ML-r2SCAN predicts that the (101̄1) face of GeS (germanium monosulfide) [P6₃mc, No. 186] (from the bulk band edges) has an ionization energy of 4.78 eV.

ML-r²SCAN+rVV10 with HSE06 band edges gives RuAl(110) on Sr2TiO4(001) (K2NiF4 structure) an electron barrier of 0.45 eV.